In place of calculations or measurements, all entries below give a machine-learned model's estimate of what the named method would yield. Some random noise has been added.

Here the binding energy (separated minus paired, all defects neutral) for an extra Na atom on the monolayer as a nearest neighbour of Mn at a site normally held by Mo in 1L-MoSe2 is given by ML-HSE06 hybrid DFT as 1.9 eV.
The relaxed film-substrate work of separation for copper (001) on ditungsten carbide (111) (ζ-Fe2N structure) with H at a coverage of 0.75 ML trapped beneath the film (remark: not checked against measurements), according to ML-r2SCAN meta-GGA, is 1.9 J/m².
What does ML-HSE06 hybrid DFT give for the binding energy of the complex for neutral defects (positive if bound) of the Li_Si–Na_i pair in Si (silicon)? 2.12 eV.
The table lists the ML-r2SCAN meta-GGA relaxed work of separation (impurity left on the energetically preferred surface) for an interface holding N at 1/2 monolayer coverage between CuPd (110) and zinc gallate (001) (spinel structure) (remark: not checked against measurements) as 0.4 J/m².
Entry for an extra Au atom between lattice sites at the interface that germanium (001) forms with platinum (fcc) (remark: an idealized interface): ML-r2SCAN meta-GGA segregation energy (energy change on moving the dopant from inside the semiconductor to its most stable interface site) = -2.9 eV.
Entry for the F_O-Ru_Ti complex in anatase (TiO2): ML-HSE06 hybrid DFT binding energy E_b (neutral defects, isolated defects minus complex) = 3.03 eV.
For the relaxed separation work (lower of the values for leaving the impurity on the film or on the substrate) for the copper (111)/lanthanum scandate (100) (orthorhombic perovskite structure) interface after the addition of H impurities at 5.8e14 cm⁻² (remark: this method failed a lab check: a work of adhesion's change between two substrates), the ML-r2SCAN+rVV10 value is about 1.2 J/m².
Applied to Cu in an interstitial position paired with a substitutional Be impurity in diamond-cubic Ge (Fd-3m), ML-HSE06 hybrid DFT gives the binding energy for neutral defects (> 0 is attractive) as 1.55 eV.
ML-HSE06 hybrid DFT E_bind (neutral defects, > 0 is attractive) for the sodium-ruthenium pair (Na_Zr–Ruᵢ) in baddeleyite (ZrO₂): 6.31 eV.
Turning to a C–Na defect pair (C_Zr–Na_i) in zircon (ZrSiO4), the ML-HSE06 hybrid DFT E_b for neutral defects (positive means attraction) amounts to 3.2 eV.
Here the incremental interstitial binding energy for the defect in diamond cubic Si (Fd-3m) made by adding a single Pd interstitial to a vacancy whose nearest neighbours include one In (remark: all defects neutral) is given by ML-HSE06 hybrid DFT as 3.2 eV.
For interstitial Fe paired with interstitial vanadium in sinoite (Si₂N₂O), the pairing energy (neutral defects, positive means attraction) at the ML-HSE06 hybrid DFT level of theory is about 2.5 eV.
We report the ML-HSE06 hybrid DFT pair binding energy for neutral defects (positive if bound) for a substitutional W impurity at the Ge site complexed with an interstitial Fe atom in rutile GeO2 as 2.17 eV.
The table lists the ML-HSE06 hybrid DFT Eb for neutral pair from neutral constituents (positive = bound) for a La–Ti defect pair (La_Ge–Ti_Ge) in diamond-cubic germanium as 2.1 eV.
The ML-r2SCAN meta-GGA result for the segregation energy (dopant energy at the best interface site minus that inside the semiconductor) of N at an interstitial site placed at the CaGe-on-SiGe (001) interface (remark: an idealized interface) is -2.5 eV.
The ML-HSE06 hybrid DFT functional places the binding energy of the complex (neutral defects, energy released on pairing) for Ga on Mg's site next to interstitial Nb in MgO (Fm-3m) at about 2.88 eV.
